Estimated by a model fitted to DFT

* Pt2Si (112) [I4/mmm]/LiTl (100) [Pm-3m] interface: ML-r²SCAN+rVV10 work of separation 2.41 J/m²
* Mo2C (010) [Pbcn]/RbI (110) [Fm-3m] interface: ML-r²SCAN+rVV10 (remark: this method failed a lab check: work of separation) work of separation 0.82 J/m²
* Ag2F (10-10) [P-3m1]/YAg (110) [Pm-3m] interface: ML-r²SCAN+rVV10 work of separation 3.24 J/m²
* RuO2 (100) [P42/mnm]/CdTe (100) [F-43m] interface: ML-r²SCAN+rVV10 (remark: this method failed a lab check: work of separation) work of separation 0.76 J/m²
* Pm-3m CsAu(110) on P63/mmc InGaO3(0001): ML-r²SCAN+rVV10 work of separation 0.65 J/m²
* Pm-3n Mo3Si(111) on Cmce Ga(001): ML-r²SCAN+rVV10 work of separation 3.43 J/m²
* NdHg (110) [Pm-3m]/LiGa (111) [Fd-3m] interface: ML-r²SCAN+rVV10 work of separation 1.41 J/m²
* Co2MnGe (110) [Fm-3m]/FeNi (100) [P4/mmm] interface: ML-r²SCAN+rVV10 work of separation 4.43 J/m²
* NiAl (110) [Pm-3m]/Pt (100) [Fm-3m] interface: ML-r²SCAN+rVV10 work of separation 4.69 J/m²
* Fm-3m Pd(110) on Pm-3m TaIr3(100): ML-r²SCAN+rVV10 work of separation 5.05 J/m²
* Pt2Ge (10-10) [P-62m]/TbN (100) [Fm-3m] interface: ML-r²SCAN+rVV10 (remark: this method failed a lab check: work of separation) work of separation 2.24 J/m²
* Nb3Si2 (100) [P4/mbm]/Ca3PN (110) [Pm-3m] interface: ML-r²SCAN+rVV10 (remark: this method failed a lab check: work of separation) work of separation 1.97 J/m²
* CuInSe2 (101) [I-42d]/ScNbO4 (010) [P2/c] interface: ML-r²SCAN+rVV10 work of separation 0.46 J/m²
* Ta2N (10-10) [P-31m]/Mo3Si (110) [Pm-3n] interface: ML-r²SCAN+rVV10 work of separation 5.09 J/m²
* PtCoO2 (01-12) [R-3m]/Ba3P2O8 (0001) [R-3m] interface: ML-r²SCAN+rVV10 (remark: this method failed a lab check: work of separation) work of separation 0.47 J/m²
* Al-terminated Ti3AlC2 (0001)–Sr (001) interface: ML-r²SCAN+rVV10 (remark: this method has passed no lab check, and failed one on pairs that react) work of separation 1.38 J/m²
* VRh3 (111) [Pm-3m]/SnS2 (0001) [P-3m1] interface: ML-r²SCAN+rVV10 (remark: this method failed a lab check: work of separation) work of separation 2.24 J/m²
* Pm-3m SrTl(110) on Pnma SrZrO3(010): ML-r²SCAN+rVV10 (remark: this method failed a lab check: work of separation) work of separation 1.13 J/m²
* V3B2 (110) [P4/mbm]/MoP (10-11) [P-6m2] interface: ML-r²SCAN+rVV10 work of separation 4.88 J/m²
* Ti-terminated Ti3AlC2 (0001)–Bi (0001) interface: ML-r²SCAN+rVV10 (remark: this method has passed no lab check, and failed one on pairs that react) work of separation 2.17 J/m²
* HgIn (11-20) [R-3m]/Zr2InN (0001) [P63/mmc] interface: ML-r²SCAN+rVV10 work of separation 2.9 J/m²
* Ti2GaC (0001) [P63/mmc]/MgPSe3 (0001) [R-3] interface: ML-r²SCAN+rVV10 (remark: this method failed a lab check: work of separation) work of separation 3.33 J/m²
* TbMg (100) [Pm-3m]/TaIr3 (110) [Pm-3m] interface: ML-r²SCAN+rVV10 work of separation 4.51 J/m²
* P21/m TiS3(001) on P41212 SiO2(001): ML-r²SCAN+rVV10 work of separation 0.37 J/m²